Estimated by a model fitted to DFT

C1 Si1 (P63mc, No. 186), diffusion of the Sn_C-Va_C complex, 4H, singly negative / ML-predicted HSE06 / migration barrier 5.62 eV
HfO2 (Pca21), La on Hf's site next to W on Hf's site / ML-estimated HSE06 (remark: shallow levels aren't counted) / (-2/-4) CTL below the CBM 0.86 eV